Estimates for ideal, clean interfaces

We ran surrogate r2SCAN+rVV10 on rutile-type RuO₂(101) on a cubic ScAl₃(110) substrate and found that its work of separation per unit area is 3.94 J m-2.
When tetragonal MoSi₂(110) on a hexagonal La(0001) substrate is calculated with surrogate r2SCAN+rVV10, the work of separation per unit area is 2.94 J m-2.